Surrogate-model predictions for materials that may not exist:

HoWO₄Cl (Pnma) by ML-r2SCAN → m_h 1.79 m₀
Cs₁₀Be₁₅Se₁₂S₈ (C2) by ML-r2SCAN → m_h 3.14 m₀
K₂Tl₄Mo₂Se₃O₈ (P2₁/m) by ML-r2SCAN+rVV10 → m_h 1.78 m₀
C₅H₅NS (P2₁/c) by ML-r2SCAN+rVV10 → m_h 5.3 m₀
Li₂AgBiI₆ (P2₁/c) by ML-r2SCAN → m_h 1.31 m₀
Rb₃NdSn₂O₇ (P6₃/mcm) by ML-r2SCAN → m_h 3.7 m₀
C20H20CoN2O8 (P-1) by ML-r2SCAN+rVV10 → m_h 21.4 m₀
orthorhombic lutetium molybdate by ML-r2SCAN → m_h 11.4 m₀
Cs₂AgPSe₄ (Fddd) by ML-r2SCAN+rVV10 → m_h 1.76 m₀
Sr₂TeO₅ (C2/c) by ML-r2SCAN → m_h 3.8 m₀
K₂BaCd₂O₄ (C2/m) by ML-r2SCAN → m_h 3.5 m₀
NaCuUS₃ (Cmcm) by ML-r2SCAN → m_h 6.2 m₀
SrSb₂Se₄ (P1) by ML-r2SCAN+rVV10 → m_h 0.99 m₀
Sr₃CuSb₂O₉ (Cmc2₁) by ML-r2SCAN → m_h 2.66 m₀
AcOBr (P4/nmm) by ML-r2SCAN+rVV10 → m_h 1.96 m₀
CaC₄O₄·6H₂O (P2₁/c) by ML-r2SCAN+U+rVV10 → m_h 8.0 m₀